Output of a DFT surrogate for materials that may not exist (not first-principles results)

[ML-r²SCAN] ZnCo₆(011̄) [P1, triclinic]: vacuum work function = 4.7 eV
[ML-r²SCAN] Bi2O2S [I4/mmm], O and S on each other's sites, charge: 0: energy cost of swapping two nearby atoms = 3.1 eV